Machine-learning estimates for known or invented materials (not simulated directly):

crystal; space group; method; result
V3W3B4; Amm2, #38; ML-r2SCAN; lightness in the CIE L*a*b* color space 78.5
MgIr3In2; P4/mmm, #123; ML-r2SCAN; minimum unscreened plasma frequency 5.13 eV
Ca2Co7SiAg7O18; R-3m, #166; ML-r2SCAN+U shifted to the HSE06 gap; 589 nm birefringence 0.084
Th2H2TeS2; R-3m, #166; ML-r2SCAN+rVV10 shifted to the HSE06 gap; lowest photon energy with direct absorption coefficient α_dir ≥ 10 μm⁻¹ 3.52 eV